Machine-learning estimates, not calculations

Formula & Symmetry & Case & Method & Remark & Result \\
\hline
cubic Sc2O3 & Ia-3 & complex formed by Sc-site Zr and an interstitial N atom & surrogate HSE06 & - & E_bind ((Zr(Sc)–N(i))[4+] formed from Zr(Sc)[1+] + N(i)[3+], energy released on pairing) -0.46 eV \\
monoclinic HfO2 & P21/c & Al on Hf's site next to Lu on Hf's site & ML-predicted HSE06 & shallow levels aren't counted & (2-/0) thermodynamic transition level above the valence band edge 1.43 eV \\
θ-Al2O3 & - & interstitial Ag diffusion, doubly positive & surrogate HSE06 & - & migration barrier 0.48 eV \\
α-quartz SiO2 & P3221 & complex formed by Si-site Sn and an interstitial K atom & ML-estimated HSE06 & shallow levels aren't counted & (1-/1+) thermodynamic transition level below the conduction band edge 2.8 eV \\